Provenance: each value below was estimated by a machine-learned model emulating the named method, and none was calculated or measured. Some random noise has been added.

The estimated r²SCAN+rVV10 functional places the relaxed work of separation (cost per unit area of detaching the film, with the impurity on the more favourable face) for the silver(111)/rock salt-structured strontium oxide (001) boundary decorated with 3.8 Mn atoms per square nanometre (remark: this method failed a lab check: a work of adhesion's change between two substrates) at about 1.4 J/m².
With the estimated r2SCAN functional, the segregation energy per atom (most stable interface position minus a position inside the semiconductor) for amorphous PrYO$_{3}$ on germanium(100) with substitutional Si on the Ge site at the interface (remark: an idealized interface; a learned potential made the glass) works out to about -1.52 eV.
In the estimated r2SCAN description of an interface between trivanadium silicide and SiGe(110) containing Sb occupying one Si site (remark: an idealized interface), the segregation energy (final minus initial energy as the dopant leaves the semiconductor interior for the best interface site) is -1.0 eV.
In estimated r2SCAN, the bulk-to-interface transfer energy (dopant energy at the best interface site minus that in the semiconductor) associated with an extra Ta atom between lattice sites at the plane of contact between VIr (relaxed from COD 2310206) and silicon(100) (remark: an idealized interface) is about -2.8 eV.
With estimated r²SCAN+rVV10, the work of adhesion (energy per area to part the interface into relaxed surfaces, leaving the impurity where the energy is lower) for aluminum(111) on rutile-structured tin dioxide (110) with Mn at an areal density of 7.0 nm^-2 where the two meet (remark: this method failed a lab check: a work of adhesion's change between two substrates) is 2.1 J/m².
As for the bismuth(0001)-on-ruthenium diboride-structured ruthenium diboride (110) interface carrying S at a coverage of 0.86 ML (remark: this method has passed no lab check, and failed one on pairs that react), the interfacial work of separation (both surfaces relaxed, impurity retained by the one that binds it more strongly) with estimated r²SCAN+rVV10 comes out at 0.63 J/m².
In the estimated r2SCAN description of the tin(100)/Co2Si-structured dinickel silicide (210) stack with B at 9.7 atoms per nm² between the layers (remark: not checked against measurements), the relaxed separation energy per unit area is 1.1 J/m².
For Ta on Ge's site next to interstitial O in diamond-cubic Ge (Fd-3m), the binding energy (positive if they attract) (between neutral defects) expected from estimated HSE06 is 2.08 eV.
